Surrogate-model predictions

ML-r²SCAN run on CaScMn2InSi4 (space group Pnnm) finished: unscreened Drude plasma frequency ħω_p = 2.0 eV
ML-r²SCAN run on MgNiRuSn intermetallic (space group R-3m) finished: unscreened Drude plasma frequency ħω_p = 4.0 eV